Values estimated by a neural network for real and hypothetical materials (not first-principles results):

ML-r²SCAN+D3 predicts that arsenic-antimony-tellurium-selenium glass (8 at.% As, 22 at.% Sb, 20 at.% Te and 50 at.% Se) (remark: a learned potential made the glass) has a predicted band gap Eg excluding band-tail states of 1.1 eV.